film of TaSi2(10-10) [P6422] on SrCl2(110) [Fm-3m]
functional: ML-r2SCAN+rVV10
remark: this method failed a lab check
work of interfacial separation: 0.9 J/m2

film of Nb3Si2(110) [P4/mbm] on TiC(100) [Fm-3m], coincidence cell 2
functional: ML-r2SCAN+rVV10
remark: this method failed a lab check
work of interfacial separation: 3.4 J/m2

film of PtF4(110) [Fdd2] on LaMg(110) [Pm-3m], coincidence cell 4
functional: ML-r2SCAN+rVV10
remark: this method failed a lab check
work of interfacial separation: 5.7 J/m2

film of ZnAl2O4(100) [Fd-3m] on CoF2(110) [P42/mnm]
functional: ML-r2SCAN+rVV10
remark: this method failed a lab check
work of interfacial separation: 2.5 J/m2

film of NaBr(110) [Fm-3m] on AlGaN2(010) [Pmc21] [wurtzite (10-10)]
functional: ML-r2SCAN+rVV10
remark: this method failed a lab check
work of interfacial separation: 0.7 J/m2

film of SrF2(111) [Fm-3m] on GaSe(0001) [P-6m2]
functional: ML-r2SCAN+rVV10
remark: this method failed a lab check
work of interfacial separation: 0.2 J/m2

P63/mmc Zr3Al3C5(0001) on Pnma NiSi(001)
functional: ML-r2SCAN+rVV10
remark: this method failed a lab check
work of interfacial separation: 2.9 J/m2

film of La(111) [Fm-3m] on Ti4O5(101) [I4/m]
functional: ML-r2SCAN+rVV10
remark: this method failed a lab check
work of interfacial separation: 2.7 J/m2